Surrogate-model predictions

Crystal & System & Functional & Remark & Position of the +1/0 level above the VBM [eV] \\
\hline
bixbyite In2O3 & Fe-on-In substitution adjacent to one Ca atom in place of a host In atom & ML-predicted HSE06 & shallow levels aren't counted & 0.44 \\